Task: estimate the ML-r2SCAN+rVV10 result for amorphous C57Si43 at 2.651 g/cm³ (remark: a learned potential made the glass).
Answer: Young modulus 268 GPa

Task: estimate the ML-r2SCAN+rVV10 result for amorphous Si49Ba17Al17Zr17 oxynitride with 44% N (remark: a learned potential made the glass).
Answer: Young modulus 108 GPa

Q: What does ML-r²SCAN give for cobalt-gold-iron-zirconium glass (44 at.% Co, 24 at.% Au, 24 at.% Fe and 8 at.% Zr) (remark: a learned potential made the glass; the modulus is about 15% above a fully relaxed glass's)?
A: The Young modulus is 112 GPa.

Task: estimate the ML-r2SCAN+rVV10 result for zinc-indium-antimony-tellurium glass (36 at.% Zn, 13 at.% In, 9 at.% Sb and 42 at.% Te) (remark: a learned potential made the glass).
Answer: Young modulus 37.3 GPa

Task: estimate the ML-r2SCAN+rVV10 result for Si0.72Y0.28O0.62N0.83 glass (remark: a learned potential made the glass).
Answer: Young modulus 147 GPa

Task: estimate the ML-r2SCAN+rVV10 result for Sn-In-Mg-O glass (cation ratio Sn:In:Mg = 48:41:11) (remark: a learned potential made the glass).
Answer: Young modulus 120 GPa

Task: estimate the ML-r2SCAN+rVV10 result for Ti-In-Ta-O glass (cation ratio Ti:In:Ta = 51:33:16) (remark: a learned potential made the glass).
Answer: Young modulus 112 GPa

Task: estimate the ML-r2SCAN+rVV10 result for In-W-Sn-O glass (cation ratio In:W:Sn = 55:29:16) (remark: a learned potential made the glass).
Answer: Young modulus 86 GPa

Task: estimate the ML-r2SCAN+rVV10 result for arsenic-antimony-selenium-sulfur glass (22 at.% As, 45 at.% Sb, 23 at.% Se and 10 at.% S) (remark: a learned potential made the glass).
Answer: Young modulus 25.3 GPa

Task: estimate the ML-r2SCAN+rVV10 result for amorphous Zn13W67S20 (remark: a learned potential made the glass).
Answer: Young modulus 152 GPa

Task: estimate the ML-r2SCAN+rVV10 result for amorphous In15Al12Te73 (remark: a learned potential made the glass).
Answer: Young modulus 22.9 GPa

Task: estimate the ML-r2SCAN+rVV10 result for aluminum-tellurium-sulfur glass (10 at.% Al, 68 at.% Te and 22 at.% S) (remark: a learned potential made the glass).
Answer: Young modulus 20.6 GPa